Machine-learning estimates, not calculations

1. tetragonal ZrO2, V_O-mediated S_O diffusion, -2 charge state: ML-predicted r²SCAN migration barrier 3.04 eV